{"compound": "Si(001)–AuCu interface, with segregated Ge", "method": "ML-r²SCAN", "interfacial energy [J/m2]": 0.65}
{"compound": "GaAs(110)–YIn₃ interface", "method": "ML-r²SCAN", "interfacial energy [J/m2]": 0.30}
{"compound": "Si(001)–AuGa interface, with segregated Zn", "method": "ML-r²SCAN", "interfacial energy [J/m2]": 0.71}
{"compound": "CdZnTe₂(110)–V₃Pt interface", "method": "ML-r²SCAN", "interfacial energy [J/m2]": 1.33}
{"compound": "diamond(001)–ZrNi₂Si₂ interface", "method": "ML-r²SCAN", "interfacial energy [J/m2]": 3.93}
{"compound": "4H-SiC(000-1)–Ti interface", "method": "ML-r²SCAN", "interfacial energy [J/m2]": -1.45}
{"compound": "InP(001)–AuCu₃ interface", "method": "ML-r²SCAN", "interfacial energy [J/m2]": 0.78}
{"compound": "InGaP₂(110)–In interface", "method": "ML-r²SCAN", "interfacial energy [J/m2]": 0.35}
{"compound": "InGaAs₂(110)–YSi interface", "method": "ML-r²SCAN", "interfacial energy [J/m2]": -0.47}
{"compound": "SiGe(110)–CoAl interface", "method": "ML-r²SCAN", "interfacial energy [J/m2]": 1.16}
{"compound": "Hf2Ga3 on β-Ga2O3(100)", "method": "ML-r²SCAN", "interfacial energy [J/m2]": -0.70}
{"compound": "InGaP₂(110)–La₂Ni₃ interface", "method": "ML-r²SCAN", "interfacial energy [J/m2]": -2.10}